Machine-learning estimates, not calculations

Calculations on TiC (100) (Fm-3m) covered by NdMg2 (111) (Fd-3m) with ML-predicted r2SCAN+rVV10 yield a work of separation of 2.19 J/m².

With ML-predicted r2SCAN+rVV10, we obtain for IrGe (001) (Pnma) covered by Pd3Te2 (010) (Cmcm) a work of separation of 2.2 J/m².